crystal  functional  unrelaxed work of adhesion [J m⁻²]
platinum ditelluride monolayer supported on rhodium (100)  ML-r2SCAN+rVV10  2.18
bismuth oxychloride monolayer supported on titanium diselenide  ML-r2SCAN+rVV10  0.22
α-In2Se3 monolayer (octahedral indium down) supported on ruthenium (10-11)  ML-r2SCAN+rVV10  3.69
tungsten diselenide monolayer supported on antimony (01-12)  ML-r2SCAN+rVV10  0.35
monolayer WS2 on NbS2  ML-r2SCAN+rVV10  0.32
tungsten diselenide monolayer supported on 1T-TaS2  ML-r2SCAN+rVV10  0.33
monolayer α-In2Se3 (tetrahedral In down) on Ta2Se  ML-r2SCAN+rVV10  0.31
monolayer PtSe2 on PdTe2  ML-r2SCAN+rVV10  0.31
phosphorene monolayer supported on cobalt (0001)  ML-r2SCAN+rVV10  3.27
monolayer GaTe on Ga(010)  ML-r2SCAN+rVV10  0.41
WSSe monolayer (S side down) supported on Cu3Au (111)  ML-r2SCAN+rVV10  0.72
zirconium diselenide monolayer supported on titanium (0001)  ML-r2SCAN+rVV10  2.65
MoSSe monolayer (Se side down) supported on ruthenium (10-11)  ML-r2SCAN+rVV10  1.54
monolayer MoSi2N4 on Zn(0001)  ML-r2SCAN+rVV10  0.37
monolayer phosphorene on Ru(10-11)  ML-r2SCAN+rVV10  4.95
tungsten disulfide monolayer supported on chromium (110)  ML-r2SCAN+rVV10  1.73